Within ML-r²SCAN+rVV10 with HSE06 band edges, Ru(0001) bonded to SrF2(111) (fluorite type) is found to have a Schottky barrier to the conduction band of 3.51 eV.
Within ML-r²SCAN+rVV10 with HSE06 band edges, Cu3Au(111) bonded to AlN(11−20) (wurtzite type) is found to have a Schottky barrier to the conduction band of 3.10 eV.
Within ML-r²SCAN+rVV10 with HSE06 band edges, Ru(0001) bonded to SrF2(110) (fluorite type) is found to have a Schottky barrier to the conduction band of 3.93 eV.
Pt3Sn(111) on HfO2(111) (baddeleyite structure) was studied in ML-r²SCAN+rVV10 with HSE06 band edges, where its Schottky barrier to the conduction band equals 2.32 eV.
Within ML-r²SCAN+rVV10 with HSE06 band edges, Cu3Au(111) bonded to Sr-terminated SrHfO3(010) (orthorhombic perovskite type) is found to have a Schottky barrier to the conduction band of 2.83 eV.
Within ML-r²SCAN+rVV10 with HSE06 band edges, K(110) bonded to NaF(001) (rock salt type) is found to have a Schottky barrier to the conduction band of 1.78 eV.
TiN(001) on Ti-ended PbTiO3(100) (tetragonal perovskite structure) was studied in ML-r²SCAN+rVV10 with HSE06 band edges, where its Schottky barrier to the conduction band equals 0.34 eV.
Within ML-r²SCAN+rVV10 with HSE06 band edges, Sn(100) bonded to ThO2(111) (fluorite type) is found to have a Schottky barrier to the conduction band of 2.48 eV.
Within ML-r²SCAN+rVV10 with HSE06 band edges, Y(0001) bonded to Al2O3(0001) (corundum structure) is found to have a Schottky barrier to the conduction band of 3.21 eV.
Within ML-r²SCAN+rVV10 with HSE06 band edges, TiN(001) bonded to ZnAl2O4(001) (spinel type) is found to have a Schottky barrier to the conduction band of 1.35 eV.
Within ML-r²SCAN+rVV10 with HSE06 band edges, Pt(001) bonded to LaGaO3(100) (orthorhombic perovskite type) is found to have a Schottky barrier to the conduction band of 2.70 eV.
Within ML-r²SCAN+rVV10 with HSE06 band edges, Cr(110) bonded to Ca-terminated CaSnO3(010) (orthorhombic perovskite type) is found to have a Schottky barrier to the conduction band of 0.13 eV.
Within ML-r²SCAN+rVV10 with HSE06 band edges, Zn(0001) bonded to SrMoO4(112) (scheelite type) is found to have a Schottky barrier to the conduction band of 1.00 eV.
Within ML-r²SCAN+rVV10 with HSE06 band edges, Na(110) bonded to KBr(001) (rock salt type) is found to have a Schottky barrier to the conduction band of 0.97 eV.
Within ML-r²SCAN+rVV10 with HSE06 band edges, Pt(111) on LiTaO3(10−10) (lithium niobate structure) is found to have a Schottky barrier to the conduction band of 2.26 eV.
Within ML-r²SCAN+rVV10 with HSE06 band edges, Pd(001) on Li-ended LiAlO2(101) (γ-LiAlO2 structure) is found to have a Schottky barrier to the conduction band of 3.20 eV.